Rough figures, taken from calculations and perturbed at random

crystal, space group, case, method, remark, result
sapphire (Al2O3), -, C at a site normally held by Al in the first coordination shell of Ge on the Al sublattice, approximate HSE06, C_Al–Ge_Al(-2) has rearranged away from the named sites; the host may rearrange around C_Al–Ge_Al(-2), pair binding energy (C_Al(-1) + Ge_Al(-1) → C_Al–Ge_Al(-2)) 1.79 eV
c-Si, -, interstitial H atom adjacent to a single Pt atom replacing Si, approximate HSE06, -, stabilization energy of the pair in Pt_Si(-1) + H_i(+1) → Pt_Si–H_i(0) 1.66 eV
monoclinic ZrO2, -, Ca on Zr's site next to N on O's site, approximate HSE06, Ca_Zr–N_O(+5) may not be converged, (+5/+3) level measured from the valence band maximum 0.36 eV
wurtzite GaN, P63mc, Mn on Ga's site next to a vacancy of N, approximate HSE06, -, +2/+1 transition level relative to the CBM (downward) 2.21 eV
bulk 2H-MoS2, -, Nb on Mo's site next to a vacancy of Mo, approximate HSE06, Nb_Mo–v_Mo(-3) may not be converged, ε(-2/-3) above the valence band maximum 0.98 eV
4H-SiC, -, aluminum on the silicon site next to a vacant silicon site, approximate HSE06, Al_Si–v_Si(0) can rearrange into a lower defect; Al_Si–v_Si(-1) can rearrange into a lower defect; Al_Si–v_Si can rearrange into a lower defect, thermodynamic 0/-1 level above the valence band 0.91 eV
monoclinic HfO2, -, Sr on Hf's site next to a vacancy of O, approximate HSE06, -, "0/-1 level, VBM-referenced 4.34 eV"
HfZrO4, Pc, "C on the O site next to Sr substituting for Hf, an ordered alloy", approximate HSE06, -, position of the 0/-1 level above the VBM 2.85 eV